ML-r2SCAN+rVV10 predicts that LiZn(111) on a TiAl3(001) substrate has a shortest interatomic distance across the interface of 2.53 Å.
ML-r2SCAN+rVV10 gives TiRu(110) on a NaBr(100) substrate a shortest interatomic distance across the interface of 2.80 Å.